Calculated results with some random noise added

{"formula": "monoclinic HfO2", "case": "Nb_{Hf}-In_{Hf} complex", "xc": "approximate HSE06", "binding energy (positive if they attract) (In_Hf(-1) + Nb_Hf(0) → In_Hf–Nb_Hf(-1)) [eV]": -0.19}
{"formula": "wurtzite GaN", "sg": "P63mc", "case": "C on Ga's site next to Mn on Ga's site", "xc": "approximate HSE06", "binding energy (positive if they attract) (between neutral defects) [eV]": 2.15}